Machine-learning estimates, not calculations

{"formula": "bixbyite In2O3", "sg": "Ia-3", "case": "Ni–Zr complex (Ni_{i}–Zr_{In})", "xc": "estimated DFT-HSE06", "binding energy Eb for Fermi level at the host's own trapped hole's level (energy released on pairing) [eV]": -0.83}
{"formula": "β-Si3N4", "sg": "P6_3/m", "case": "Mg–Be complex (Mg_{Si}–Be_{Si})", "xc": "ML-predicted DFT-HSE06", "binding energy Eb for Be_{Si}^0 + Mg_{Si}^0 -> (Be_{Si}-Mg_{Si})^0 (energy released on pairing) [eV]": 1.29}
{"formula": "C", "sg": "Fd-3m", "case": "N–As complex (N_{i}–As_{C})", "xc": "ML-DFT-HSE06", "binding energy Eb for As_{C}^+ + N_{i}^0 -> (As_{C}-N_{i})^+ (energy released on pairing) [eV]": 0.01}
{"formula": "θ-Al2O3", "case": "F–Cu complex (F_{i}–Cu_{i})", "xc": "ML-DFT-HSE06", "binding energy Eb for neutral defects (energy released on pairing) [eV]": 5.69}
{"formula": "m-ZrO2", "case": "W–Cl complex (W_{Zr}–Cl_{O})", "xc": "ML-DFT-HSE06", "binding energy Eb for Cl_{O}^3+ + W_{Zr}^2+ -> (Cl_{O}-W_{Zr})^5+ (energy released on pairing) [eV]": -0.9}
{"formula": "ZnSe", "case": "Li–C complex (Li_{Zn}–C_{Se})", "xc": "ML-DFT-HSE06", "binding energy Eb for EF at the CBM (energy released on pairing) [eV]": -1.12}
{"formula": "alpha-quartz SiO2", "sg": "P3221", "case": "interstitial Cu next to interstitial H", "xc": "ML-predicted DFT-HSE06", "remark": "shallow levels aren't counted", "E(2+/0) - E_VBM [eV]": 3.42}
{"formula": "sinoite (Si2N2O)", "case": "Ni–vacancy complex (Ni_{i}–V_{N})", "xc": "estimated DFT-HSE06", "remark": "shallow levels aren't counted", "E(2-/3-) - E_VBM [eV]": 6.48}
{"formula": "GaN", "case": "Te–Be complex (Te_{N}–Be_{Ga})", "xc": "ML-DFT-HSE06", "remark": "shallow levels aren't counted", "E(2+/+) - E_VBM [eV]": 0.41}
{"formula": "tungstenite (WS2)", "sg": "P6_3/mmc", "case": "Si–Mo complex (Si_{W}–Mo_{W})", "xc": "ML-estimated DFT-HSE06", "remark": "shallow levels aren't counted", "E(0/-) - E_VBM [eV]": 0.3}
{"formula": "ferroelectric orthorhombic HfO2", "case": "S–La complex (S_{O}–La_{Hf})", "xc": "surrogate DFT-HSE06", "remark": "shallow levels aren't counted", "E(5+/3+) - E_VBM [eV]": 1.14}
{"formula": "fluorite CeO2", "case": "H–C complex (H_{i}–C_{O})", "xc": "ML-predicted DFT-HSE06", "binding energy Eb for C_{O}^4+ + H_{i}^+ -> (C_{O}-H_{i})^5+ (energy released on pairing) [eV]": -0.05}